Approximate values from a learned model for known or invented materials:

When amorphous As41Si8Ge12Se39 is calculated with an ML model of a learned potential, the volumetric mass density is 4.12 g/cm3.